These calculated values have been blurred a little, so none is exact.

Modelling Zr(Hf)–O(i) in hafnium oxide HfO2 (Pca21, No. 29) with approximate HSE06, one finds that the association energy for (Zr(Hf)–O(i))[0] formed from Zr(Hf)[0] + O(i)[0] (positive means attraction) is about 0.06 eV.
Result for the sodium interstitial defect at the interface formed by Si0.5Ge0.5 on the (111) face of silicon (0.65×10¹⁴/cm²) (remark: the alloy is an ordered stand-in), approximate r²SCAN level, ΔE_seg (Si0.5Ge0.5 bulk → interface): -0.02 eV.
System: 1L-germanium monosulfide/1L-platinum diselenide (remark: this method failed a lab check: barrier for holes); functional: approximate r²SCAN+rVV10 with HSE06 band edges; Ev(PtSe2) - Ev(GeS): 0.05 eV.
Evaluating the Ev(Al0.8125Ga0.1875As) - Ev(GaAs) for the AlGaAs (Al content 81.25%)/gallium arsenide interface, coherently strained to (001)-oriented GaAs with approximate HSE06 + spin-orbit coupling gives about -0.38 eV.
Property: hole injection barrier; system: ZrIr2/aluminum phosphide (001) (remark: this method failed its lab check); approximate r²SCAN with HSE06 band edges value: about 1.62 eV.
For Se replacing N at the interface between AlN and the GaN(0001) substrate (2.85×10¹⁴/cm²), the approximate HSE06 ΔE_seg (AlN bulk → interface) is about -0.81 eV.
The approximate r²SCAN data give the migration barrier for 3D diffusion for V(Pt)-mediated Ti(Pt) diffusion in fcc Pt (remark: The lowest form has the vacancy as far from the guest as the definition allows, so they may repel, and be kept together only by the definition) as 1.8 eV.
The approximate HSE06 prediction for the (-2/-1) thermodynamic transition level below the conduction band edge of C(N)–Mn(Ga) in wurtzite GaN is about -0.13 eV.
